Estimated by a model fitted to DFT

ZnTe, Ru interstitial carrying total charge +4, zinc-blende / ML-estimated HSE06 / migration barrier 1.49 eV
ZrO2 (space group P42/nmc), Ru migration by the interstitial mechanism, tetragonal, charge +4 / ML-estimated r2SCAN / migration enthalpy 2.84 eV
BN (space group P63/mmc), interstitially diffusing Ru with charge +2, hexagonal / surrogate r2SCAN / migration barrier 0.64 eV
LaAlO3 (space group R-3c), N migration by the interstitial mechanism, rhombohedral, charge +3 / estimated HSE06 / energy barrier for diffusion (excluding formation) 1.29 eV
diamond, -1 state of the Hf_C-V_C pair / surrogate r2SCAN / rate-limiting migration barrier 8.53 eV
MgO, As_O + V_O complex in charge state +1, rock-salt / estimated HSE06 / hopping barrier for long-range diffusion 3.17 eV
SiC (space group P63mc), O migration by the vacancy mechanism, 4H, on Si's site, paired with a vacancy of Si, charge +1 / ML-estimated r2SCAN / migration energy 7.17 eV
bixbyite Y2O3, Sr on Y moving with a neighbouring V_Y carrying total charge -4 / ML-estimated HSE06 / migration barrier 2.67 eV
quartz-type GeO2, interstitial B atoms, q = -1 / ML-estimated r2SCAN / kinetic barrier to long-range diffusion 2.05 eV
AlN, Cl_N–V_N complex with charge +1, wurtzite / ML-r2SCAN / long-range migration barrier 5.09 eV
diamond-cubic germanium (space group No. 227), diffusion of Ge-site vanadium via Ge vacancies, q = 0 / ML-estimated HSE06 / migration barrier 1.44 eV
AlAs, interstitial W atom carrying total charge +2, zinc-blende / surrogate r2SCAN / kinetic barrier to long-range diffusion 1.42 eV
wurtzite ZnO, As(O) diffusing via V(O) in charge state -1 / surrogate r2SCAN / migration barrier 2.84 eV
polar orthorhombic HfO2, N_int^+3 / surrogate r2SCAN / migration barrier 0.94 eV
CaF2 (space group Fm-3m), S in interstitial configuration [+2], fluorite-type / ML-estimated HSE06 / diffusion barrier 1.5 eV
Si3N4 (space group P63/m), P_N-V_N pair with charge -1, β-phase / estimated HSE06 / migration barrier 5.04 eV